Predictions of a model fitted to DFT for possibly hypothetical materials.

At the ML-r2SCAN+rVV10 level, a film of Pd(111) on ZrO2-terminated BaZrO3(001) (cubic perovskite structure) (remark: this method failed a lab check) shows a work of separation of 1.4 J/m^2.
According to ML-r2SCAN+rVV10, a film of Ta(110) on LiNbO3(11−20) (lithium niobate structure) (remark: this method failed a lab check) has a work of separation of 2.7 J/m^2.
At the ML-r2SCAN+rVV10 level, a film of Mg(0001) on NiSi(210) (MnP structure) (remark: this method failed a lab check) shows a work of separation of 2.1 J/m^2.
At the ML-r2SCAN+rVV10 level, a film of Sn(100) on ZrO2(210) (polar orthorhombic hafnia structure) (remark: this method failed a lab check) shows a work of separation of 0.7 J/m^2.
At the ML-r2SCAN+rVV10 level, Ru(0001) on Zr-ended ZrB2(0001) (aluminium diboride structure) (remark: this method failed a lab check) shows a work of separation of 5.4 J/m^2.
According to ML-r2SCAN+rVV10, Bi(0001) on B-ended TaB2(0001) (aluminium diboride structure) (remark: this method failed a lab check) has a work of separation of 0.8 J/m^2.
At the ML-r2SCAN+rVV10 level, a film of Ag(001) on WO2(100) (tugarinovite structure) (remark: this method failed a lab check) shows a work of separation of 1.2 J/m^2.
At the ML-r2SCAN+rVV10 level, a film of Al3Sc(111) on Co-terminated CoSi(111) (FeSi structure) (remark: this method failed a lab check) shows a work of separation of 2.9 J/m^2.
According to ML-r2SCAN+rVV10, Sc(0001) on W-ended W2B(001) (CuAl2 structure) (remark: this method failed a lab check) has a work of separation of 4.1 J/m^2.
At the ML-r2SCAN+rVV10 level, Rh(001) on MgF2(101) (rutile structure) (remark: this method failed a lab check) shows a work of separation of 0.7 J/m^2.
At the ML-r2SCAN+rVV10 level, Rh(111) on TiC(110) (rock salt structure) (remark: this method failed a lab check) shows a work of separation of 5.3 J/m^2.
According to ML-r2SCAN+rVV10, a film of RuAl(110) on O-terminated PdCoO2(0001) (delafossite structure) (remark: this method failed a lab check) has a work of separation of 3.5 J/m^2.
At the ML-r2SCAN+rVV10 level, Ti(0001) on B2O3(01−11) (trigonal boria structure) (remark: this method failed a lab check) shows a work of separation of 1.6 J/m^2.
According to ML-r2SCAN+rVV10, a film of Na(110) on La2SiO5(100) (X1 oxyorthosilicate structure) (remark: this method failed a lab check) has a work of separation of 0.7 J/m^2.
At the ML-r2SCAN+rVV10 level, TiAl(101) on Mo-ended Mo2B(001) (CuAl2 structure) (remark: this method failed a lab check) shows a work of separation of 4.5 J/m^2.
At the ML-r2SCAN+rVV10 level, a film of Pb(111) on ZnO(11−20) (wurtzite structure) (remark: this method failed a lab check) shows a work of separation of 0.7 J/m^2.
At the ML-r2SCAN+rVV10 level, a film of Ir(111) on TaC(110) (rock salt structure) (remark: this method failed a lab check) shows a work of separation of 5.1 J/m^2.
According to ML-r2SCAN+rVV10, a film of RuAl(110) on PbF2(111) (fluorite structure) (remark: this method failed a lab check) has a work of separation of 0.9 J/m^2.
At the ML-r2SCAN+rVV10 level, a film of W(110) on W5Si3(101) (W5Si3 structure) (remark: this method failed a lab check) shows a work of separation of 5.1 J/m^2.
According to ML-r2SCAN+rVV10, a film of Na(110) on NbSi2(11−21) (C40 structure) (remark: this method failed a lab check) has a work of separation of 1.2 J/m^2.
At the ML-r2SCAN+rVV10 level, a film of Cr(110) on SrMoO3(110) (cubic perovskite structure) (remark: this method failed a lab check) shows a work of separation of 2.9 J/m^2.
According to ML-r2SCAN+rVV10, a film of Pd(111) on Ta-terminated Ta2N(0001) (ε-Fe2N structure) (remark: this method failed a lab check) has a work of separation of 5.7 J/m^2.
At the ML-r2SCAN+rVV10 level, a film of Ga(010) on NiSi2(111) (fluorite structure) (remark: this method failed a lab check) shows a work of separation of 1.9 J/m^2.
At the ML-r2SCAN+rVV10 level, a film of Ni(111) on V2C(111) (ζ-Fe2N structure) (remark: this method failed a lab check) shows a work of separation of 4.0 J/m^2.
At the ML-r2SCAN+rVV10 level, a film of Cd(0001) on KCl(001) (rock salt structure) (remark: this method failed a lab check) shows a work of separation of 0.3 J/m^2.
At the ML-r2SCAN+rVV10 level, a film of Os(0001) on LaOBr(001) (matlockite structure) (remark: this method failed a lab check) shows a work of separation of 0.5 J/m^2.
At the ML-r2SCAN+rVV10 level, Au(001) on Mo5Si3(101) (W5Si3 structure) (remark: this method failed a lab check) shows a work of separation of 3.0 J/m^2.
According to ML-r2SCAN+rVV10, a film of Au(001) on Sr-terminated SrHfO3(101) (orthorhombic perovskite structure) (remark: this method failed a lab check) has a work of separation of 1.0 J/m^2.
According to ML-r2SCAN+rVV10, a film of AgMg(110) on LiYF4(112) (scheelite structure) (remark: this method failed a lab check) has a work of separation of 0.6 J/m^2.
At the ML-r2SCAN+rVV10 level, a film of Be(0001) on Ti-terminated CaTiO3(010) (orthorhombic perovskite structure) (remark: this method failed a lab check) shows a work of separation of 1.1 J/m^2.
At the ML-r2SCAN+rVV10 level, Os(0001) on S-ended Ti2SC(0001) (211 MAX structure) (remark: this method failed a lab check) shows a work of separation of 2.4 J/m^2.
According to ML-r2SCAN+rVV10, a film of V(110) on WSi2(101) (molybdenum disilicide structure) (remark: this method failed a lab check) has a work of separation of 4.7 J/m^2.